NaCoO₂ (sodium cobalt oxide) (R-3m), migration of the O vacancy, ion charge: -2, path: the easiest
functional: ML-HSE06 on a learned potential's paths
E_mig: 2.16 eV

Al₉O₃N₇ (R3m), migration of the O vacancy, ion charge: -2, path: the easiest
functional: ML-r2SCAN on a learned potential's paths
E_mig: 2.76 eV

Sc₂InB₂ (Cmmm), migration of the B vacancy, path: the easiest
functional: ML-r2SCAN on a learned potential's paths
E_mig: 1.94 eV

AlIn₇As₈ (F-43m), migration of the Al interstitial, ion charge: 3, path: the easiest
functional: ML-r2SCAN on a learned potential's paths
E_mig: 1.26 eV

Sr₂N₃O₉ (P4₂/mcm), migration of the Sr vacancy, ion charge: 2, path: the easiest
functional: ML-r2SCAN+U on a learned potential's paths
E_mig: 1.51 eV

GeSb₄Se₇ (P-3m1), migration of the Ge vacancy, ion charge: 2, path: the easiest
functional: ML-r2SCAN+rVV10 on a learned potential's paths
E_mig: 1.38 eV

Ga (Fm-3m), Ga migration by the vacancy mechanism, path: the easiest
functional: ML-r2SCAN on a learned potential's paths
E_mig: 0.22 eV

LaSbO₄ (lanthanum orthoantimonate) (I4₁/amd), migration of the La interstitial, ion charge: 3, path: the easiest
functional: ML-r2SCAN on a learned potential's paths
E_mig: 0.78 eV